a cubic Ca(110)/monoclinic Li<sub>3</sub>TaO<sub>4</sub>(001) stack was studied in ML-r²SCAN+rVV10 with HSE06 band edges (remark: this method failed a lab check), where its Schottky barrier height for electrons equals 0.9 eV.

Within ML-r²SCAN+rVV10 with HSE06 band edges, an orthorhombic NiSi(001)/β-SiB<sub>3</sub>(110) stack (remark: this method failed a lab check) is found to have a Schottky barrier height for electrons of 1.0 eV.

a face-centered cubic Pd(100)/orthorhombic GdScO<sub>3</sub>(100) stack was studied in ML-r²SCAN+rVV10 with HSE06 band edges (remark: this method failed a lab check; 4f levels left out), where its Schottky barrier height for electrons equals 3.4 eV.

Within ML-r²SCAN+rVV10 with HSE06 band edges, a face-centered cubic Pt(100)/monoclinic La<sub>2</sub>SiO<sub>5</sub>(100) stack (remark: this method failed a lab check) is found to have a Schottky barrier height for electrons of 3.4 eV.

Within ML-r²SCAN+rVV10 with HSE06 band edges, I4/mmm TaNi2(110) on R3m InSe(0001) (remark: this method failed a lab check) is found to have a Schottky barrier height for electrons of 0.3 eV.

a B1 HoAs(100)/cubic KZnF<sub>3</sub>(100) stack was studied in ML-r²SCAN+rVV10 with HSE06 band edges (remark: this method failed a lab check; 4f levels left out), where its Schottky barrier height for electrons equals 1.3 eV.

an α-Co<sub>2</sub>Si(001)/cubic Cs<sub>2</sub>GeF<sub>6</sub>(111) stack was studied in ML-r²SCAN+rVV10 with HSE06 band edges (remark: this method failed a lab check), where its Schottky barrier height for electrons equals 2.6 eV.

a hexagonal Ti<sub>2</sub>AlC(0001)/orthorhombic Rb<sub>2</sub>P<sub>3</sub>(011) stack was studied in ML-r²SCAN+rVV10 with HSE06 band edges (remark: this method failed a lab check), where its Schottky barrier height for electrons equals 0.9 eV.

a tetragonal YSi<sub>2</sub>(103)/hexagonal LiO(10-10) stack was studied in ML-r²SCAN+rVV10 with HSE06 band edges (remark: this method failed a lab check), where its Schottky barrier height for electrons equals 2.4 eV.

Within ML-r²SCAN+rVV10 with HSE06 band edges, Pm-3m FeCo(110) on I4/mmm Ba2ZrO4(001), fit 2 (remark: this method failed a lab check) is found to have a Schottky barrier height for electrons of 1.2 eV.

Within ML-r²SCAN+rVV10 with HSE06 band edges, a body-centered cubic Nb(100)/trigonal Ge<sub>2</sub>Sb<sub>2</sub>Te<sub>5</sub>(0001) stack (remark: this method failed a lab check) is found to have a Schottky barrier height for electrons of 0.1 eV.

an orthorhombic CuTe(001)/cubic ZnTe(111)A stack, coincidence cell 2 was studied in ML-r²SCAN+rVV10 with HSE06 band edges (remark: this method failed a lab check), where its Schottky barrier height for electrons equals 2.1 eV.

Within ML-r²SCAN+rVV10 with HSE06 band edges, a hexagonal Hf(10-10)/cubic PbTiO<sub>3</sub>(110) stack, coincidence cell 4 (remark: this method failed a lab check) is found to have a Schottky barrier height for electrons of 0.1 eV.

Within ML-r²SCAN+rVV10 with HSE06 band edges, a B2 YbIn(100)/trigonal TiS<sub>2</sub>(0001) stack (remark: this method failed a lab check) is found to have a Schottky barrier height for electrons of 0.2 eV.

Pm-3m PrHg(100) on Pnma CuSbS2(001) was studied in ML-r²SCAN+rVV10 with HSE06 band edges (remark: this method failed a lab check; 4f levels left out), where its Schottky barrier height for electrons equals 0.6 eV.

Within ML-r²SCAN+rVV10 with HSE06 band edges, a tetragonal YSi<sub>2</sub>(001)/tetragonal CuAlSe<sub>2</sub>(101) stack, coincidence cell 3 (remark: this method failed a lab check) is found to have a Schottky barrier height for electrons of 1.2 eV.